Values estimated by a neural network for known or invented materials.

[ML-r2SCAN] AlPrCa₃N₄ (P2₁, #4) (remark: 4f levels left out): predicted VBM–CBM gap = 1.9 eV
[ML-r2SCAN] K10Gd10O19 (P2): G = 38 GPa
[ML-r2SCAN] ZnTeO₃ (P2₁/c, #14): static εr = 11
[ML-r2SCAN+rVV10] Mg₄Cu₁₁O₁₅ (Pm, #6): bulk elastic modulus = 137 GPa
[an ML model of the study of adsorption in HSE06 (starting from r2SCAN+rVV10's structures)] Pb₃InTi₂ (Amm2, #38), (001)-oriented surface: CO adsorption energy (HSE06) = -1.4 eV
[ML-r2SCAN] Cs2PbGa2O6 (Cmcm), (100) surface: IP = 4.4 eV
[ML-r2SCAN] Al₀.₄₅Si₀.₂₄Zr₀.₂₁Sc₀.₁O₁.₇₂₅ glass (remark: a learned potential made the glass): formation energy per atom (ΔEf) = -3.2 eV atom⁻¹
[ML-HSE06 + spin-orbit coupling] InAs/Zn₀.₅Cd₀.₅S₀.₁₂₅Se₀.₁₂₅Te₀.₇₅ heterostructure (substrate: Zn₀.₁₂₅Cd₀.₈₇₅Se(001)) (remark: this method failed a lab check): VBM of the first layer relative to the second layer = 0.1 eV
[ML-r2SCAN+rVV10] CuAl(101̄) [C2/m] grown on NbAs(103) [I4₁md] (remark: this method failed a lab check): W_sep = 2.1 J/m^2
[ML-r2SCAN] Hf2Pd on AlN(000-1): energy per unit interface area = 1.7 J/m^2
[ML-G0W0 with spin-orbit coupling] IrCuBiO₆ (Pc, #7): predicted VBM–CBM gap = 0.4 eV
[ML-r2SCAN+rVV10 with HSE06 band edges] single-layer WSSe (S side down) contacted by Ti₂CCl₂ (remark: this method failed a lab check): electron injection barrier = 0.7 eV
[an ML model of a dielectric-dependent hybrid + spin-orbit coupling] SrHfO₃/CaHfO₃ heterostructure (substrate: BaSnO₃(001)) (remark: this method failed a lab check): CBM of the second layer relative to the first layer = 0.2 eV
[ML-r2SCAN+rVV10] C₂₆H₃₀N₄O₄ (P1̄, #2): conduction-band effective mass = 6 m_e
[ML-r2SCAN+rVV10] C₇H₁₅NO₅ (P2₁, #4): predicted VBM–CBM gap = 5.4 eV
[ML-r2SCAN] face-centered tetragonal In, dilute Ni impurity: solution energy relative to the elemental solute = 0.9 eV
[ML-r2SCAN+rVV10] Ba17Ga3NiP2O5 (Imm2): E_form = -1.3 eV atom⁻¹
[ML-r2SCAN+rVV10] CdGe2I6 (R-3): effective hole mass = 1.5 m_e
[ML-r2SCAN] MgZnMnO4 (Pnma), (110) surface: surface energy per unit area = 1.4 J/m^2
[ML-r2SCAN] ThTa4TiGe12 (P4/mcc): G = 98 GPa
[ML-r2SCAN] MgPt₃ (Pm3̄m, #221), pair of Pt_Mg and Mg_Pt antisite defects, charge: 0: energy cost of swapping two nearby atoms = 1.5 eV
[ML-r2SCAN+rVV10] AuMnGe₄ (P2₁/c, #14): predicted VBM–CBM gap = 0.0 eV
[ML-r2SCAN+rVV10 with HSE06 band edges] Rh(111) in contact with tetragonal zirconia-type ZrO₂(001): electron injection barrier = 1.8 eV
[ML-r2SCAN+rVV10] Ge₂₃Se₅₅Te₂₂ glass (remark: a learned potential made the glass): density ρ = 4.5 g/cm3